# Neural-network predictions (not calculations)

Ga3Pt5 in P4/mmm by ML-DFT (r2SCAN) => electrical resistivity times electron mean free path (ρ·λ) for transport along the best axis 12.5 ×10⁻¹⁶ Ω m²
Hf3Ni2Pd in Pm, #6 by ML-DFT (r2SCAN) => electrical resistivity times electron mean free path (ρ·λ) for transport along the best axis 14.8 ×10⁻¹⁶ Ω m²
Cs5Rb5Ti5C2S5 in P2_1/c, #14 by ML-DFT (r2SCAN) => electrical resistivity times electron mean free path (ρ·λ) for transport along the best axis 75 ×10⁻¹⁶ Ω m²
Ti2ZrCo in P4/mmm, #123 by ML-DFT (r2SCAN) => electrical resistivity times electron mean free path (ρ·λ) for transport along the best axis 10.1 ×10⁻¹⁶ Ω m²